Machine-learning estimates for real and hypothetical materials (not simulated directly).

crystal & functional & remark & interfacial work of separation [J/m^2] \\
\hline
bilayer TaCl2 & ML-r2SCAN+rVV10 & this method failed a lab check & 0.241 \\
bilayer SrI2(H2O)2 & ML-r2SCAN+rVV10 & this method failed a lab check & 0.408 \\
bilayer LaGeI & ML-r2SCAN+rVV10 & this method failed a lab check & 0.230 \\
bilayer GaGeTe & ML-r2SCAN+rVV10 & this method failed a lab check & 0.251 \\
bilayer La2PI2 & ML-r2SCAN+rVV10 & this method failed a lab check & 0.207 \\
bilayer Ta2AgS4 & ML-r2SCAN+rVV10 & this method failed a lab check & 0.404 \\
bilayer NbI3 & ML-r2SCAN+rVV10 & this method failed a lab check & 0.230 \\
bilayer NbOsS4 & ML-r2SCAN+rVV10 & this method failed a lab check & 0.370 \\
bilayer LuZrP2Se6 & ML-r2SCAN+rVV10 & this method failed a lab check & 0.267 \\
bilayer Bi2TeS2 & ML-r2SCAN+rVV10 & this method failed a lab check & 0.278 \\
bilayer InOBr & ML-r2SCAN+rVV10 & this method failed a lab check & 0.214 \\
bilayer SnSe & ML-r2SCAN+rVV10 & this method failed a lab check & 0.494 \\
bilayer V2NiSe4 & ML-r2SCAN+rVV10 & this method failed a lab check & 0.375 \\
bilayer FeO & ML-r2SCAN+rVV10 & this method failed a lab check & 0.424 \\
bilayer CoBi2O3Br2 & ML-r2SCAN+rVV10 & this method failed a lab check & 0.312 \\
bilayer SbAsO4 & ML-r2SCAN+rVV10 & this method failed a lab check & 0.436 \\
bilayer MnCl2 & ML-r2SCAN+rVV10 & this method failed a lab check & 0.188 \\
bilayer InTe & ML-r2SCAN+rVV10 & this method failed a lab check & 0.229 \\
bilayer Pd2InSe3 & ML-r2SCAN+rVV10 & this method failed a lab check & 0.536 \\
bilayer PtZrSe4 & ML-r2SCAN+rVV10 & this method failed a lab check & 0.321 \\
bilayer CrTe & ML-r2SCAN+rVV10 & this method failed a lab check & 0.410 \\
bilayer CuTeBr & ML-r2SCAN+rVV10 & this method failed a lab check & 0.318 \\
bilayer VBr2 & ML-r2SCAN+rVV10 & this method failed a lab check & 0.205 \\
bilayer Fe2Si2S5(SH)4 (space group 1) & ML-r2SCAN+rVV10 & this method failed a lab check & 0.258 \\